{"compound": "AlSb0.6875As0.3125/Al0.8125In0.1875As on a (001) In0.25Ga0.75As substrate", "method": "ML-HSE06 + SOC", "remark": "this method failed a lab check", "electron barrier from the first layer into the second [eV]": 0.04}